Surrogate-model predictions

I-4 Zr3Te(110) on Cmcm Pd3Te2(010)
functional: ML-estimated r2SCAN+rVV10
work of separation: 3.75 J/m2

hexagonal Al₅C₃N (0001) covered by tetragonal MnGa (001)
functional: ML-estimated r2SCAN+rVV10
remark: this method failed a lab check: work of separation
work of separation: 2.05 J/m2

cubic PbTe (111) covered by cubic C (111)
functional: ML-estimated r2SCAN+rVV10
work of separation: 1.28 J/m2

brownmillerite Ba₂In₂O₅ (100) covered by orthorhombic SrN₆ (001)
functional: ML-estimated r2SCAN+rVV10
work of separation: 1.08 J/m2

P-3m1 TiSe2(0001) on Fm-3m TiN(100)
functional: ML-estimated r2SCAN+rVV10
work of separation: 1.19 J/m2

cubic BaSnO₃ (110) covered by δ-ZnCl₂ (010)
functional: ML-estimated r2SCAN+rVV10
work of separation: 1.18 J/m2

Fm-3m K2SiF6(111) on C2/c Nb2O5(100)
functional: ML-estimated r2SCAN+rVV10
work of separation: 0.33 J/m2

cubic MgPd (100) covered by cubic LuS (100)
functional: ML-estimated r2SCAN+rVV10
work of separation: 2.25 J/m2